Estimated by a model fitted to DFT

cubic LuNiSb(110)/tetragonal CuGaSe₂(110) interface | ML-estimated r2SCAN+rVV10 | work of separation: 1.41 J/m²
Im-3m Ta(110) on Ia-3 La2O3(110) | ML-estimated r2SCAN+rVV10 (remark: this method failed a lab check: work of separation) | work of separation: 1.38 J/m²
tetragonal Ta₂Si(101)/hexagonal MoS₂(0001) interface | ML-estimated r2SCAN+rVV10 (remark: this method failed a lab check: work of separation) | work of separation: 1.06 J/m²
AlB2-type YSi₂(10-10)/cubic HfRu(100) interface | ML-estimated r2SCAN+rVV10 | work of separation: 4.41 J/m²
delafossite PtCoO₂(0001)/tetragonal Hf₂Ge(101) interface | ML-estimated r2SCAN+rVV10 | work of separation: 5.75 J/m²
P42/mnm TaO2(110) on P6/mmm TaB2(10-12) | ML-estimated r2SCAN+rVV10 | work of separation: 2.1 J/m²
Os(0001) on WSi2(001) (molybdenum disilicide structure) | ML-estimated r2SCAN+rVV10 (remark: this method has passed no lab check, and failed one on pairs that react) | work of separation: 4.66 J/m²
CsCl-type ThTe(111)/L12 NbRh₃(100) interface | ML-estimated r2SCAN+rVV10 | work of separation: 3.84 J/m²
bcc Ta(110)/orthorhombic Au₂O₃(010) interface | ML-estimated r2SCAN+rVV10 (remark: this method failed a lab check: work of separation) | work of separation: 7.95 J/m²
orthorhombic Al₄CO₄(110)/monoclinic MgWO₄(010) interface | ML-estimated r2SCAN+rVV10 | work of separation: 1.43 J/m²
R-3m CuRhO2(10-14) on P42/m PdS(110) | ML-estimated r2SCAN+rVV10 | work of separation: 0.95 J/m²
C2/m Ni3Sn4(001) on Imma Ca3GeO(121) | ML-estimated r2SCAN+rVV10 (remark: this method failed a lab check: work of separation) | work of separation: 1.32 J/m²
orthorhombic LaRh(010)/cubic LiCl(100) interface | ML-estimated r2SCAN+rVV10 (remark: this method failed a lab check: work of separation) | work of separation: 0.4 J/m²
Sr(001)/TiSi(110) interface | ML-estimated r2SCAN+rVV10 (remark: this method has passed no lab check, and failed one on pairs that react) | work of separation: 1.53 J/m²
cubic Pd₃Sn(100)/monoclinic Pt₅Se₄(001) interface | ML-estimated r2SCAN+rVV10 | work of separation: 2.14 J/m²
cubic Mg₃NF₃(100)/cubic RbAu(110) interface | ML-estimated r2SCAN+rVV10 | work of separation: 0.45 J/m²
rhombohedral SbI₃(0001)/rhombohedral Ca₂AsI(0001) interface | ML-estimated r2SCAN+rVV10 | work of separation: 0.15 J/m²
orthorhombic FeP₂(101)/cubic GaSb(110) interface | ML-estimated r2SCAN+rVV10 | work of separation: 1.14 J/m²
C49 ZrSi₂(021)/cubic La(110) interface | ML-estimated r2SCAN+rVV10 | work of separation: 2.72 J/m²
hexagonal Ni₃N(0001)/cubic YbHg(111) interface | ML-estimated r2SCAN+rVV10 | work of separation: 2.91 J/m²
Fm-3m Pb(110) on Fmmm Cs2P3(001) | ML-estimated r2SCAN+rVV10 (remark: this method failed a lab check: work of separation) | work of separation: 0.28 J/m²
Pm-3m SrTiO3(110) on F-43m ErAuSn(110) | ML-estimated r2SCAN+rVV10 | work of separation: 1.67 J/m²
L12 CuAu₃(111)/hexagonal LaCu₂(0001) interface | ML-estimated r2SCAN+rVV10 | work of separation: 2.59 J/m²
monoclinic HfTe₃(001)/cubic PmPo(100) interface | ML-estimated r2SCAN+rVV10 | work of separation: 0.9 J/m²